Li2Ga2TiGeO8 (R3, No. 146) / ML-r²SCAN (remark: without LO-TO splitting) / highest zone-center phonon: 853 cm-1
Na4Cd2Si3S10 (C2/c, No. 15) / ML-r²SCAN (remark: without LO-TO splitting) / highest zone-center phonon: 600 cm-1
Na3PtH4 (Cmcm) / ML-r²SCAN (remark: without LO-TO splitting) / highest zone-center phonon: 2102 cm-1
rhombohedral AlV4S8 / ML-r2SCAN+rVV10 (remark: without LO-TO splitting) / highest zone-center phonon: 471 cm-1
KCu3P3O8F6 (P-1, No. 2) / ML-r2SCANh (remark: without LO-TO splitting) / highest zone-center phonon: 1173 cm-1
Bi4MgO8 (P-1, No. 2) / ML-r²SCAN (remark: without LO-TO splitting) / highest zone-center phonon: 579 cm-1
CrSbTe (P2_13, No. 198) / ML-r²SCAN (remark: without LO-TO splitting) / highest zone-center phonon: 222 cm-1
CsSbTeO6 (Imma) / ML-r²SCAN (remark: without LO-TO splitting) / highest zone-center phonon: 835 cm-1
Ca3Al4GaP7 (Pm) / ML-r2SCAN+rVV10 (remark: without LO-TO splitting) / highest zone-center phonon: 450 cm-1
NaCrFe22Cl2O34 (Pmm2) / ML-r2SCAN+U (remark: without LO-TO splitting) / highest zone-center phonon: 763 cm-1
Li2ZnGeBr6 (R3, No. 146) / ML-r2SCAN+rVV10 (remark: without LO-TO splitting) / highest zone-center phonon: 285 cm-1
LiHfSe2 (P-3m1, No. 164) / ML-r²SCAN (remark: without LO-TO splitting) / highest zone-center phonon: 295 cm-1